At the ML-r²SCAN level, LaSmMnF8 (P2, #3) shows a static permittivity of 11.3.
According to ML-HSEsol, Ba2SbBr (R-3m, #166) has a static permittivity of 13.9.
At the ML-r2SCAN+U and HSE06 level, KMnCl3·2H2O (P-1, #2) shows a static permittivity of 6.8.
At the ML-r2SCAN and r2SCAN+rVV10 level, Zr6AlTc2Hg3I16 (C2/c, #15) shows a static permittivity of 10.4.
At the ML-r²SCAN level, Cd2GeS4 (I-4, #82) shows a static permittivity of 9.3.
At the ML-r2SCAN, with HSE06's ε∞ level, KLa8AlTi3Ta8O40 (P-1) shows a static permittivity of 28.0.
At the ML-r²SCAN level, Ba4GeO6 (R-3c, #167) shows a static permittivity of 22.3.
According to ML-r2SCAN+U and HSE06, Ba2Sr4Mo9O24 (C2/m) has a static permittivity of 26.0.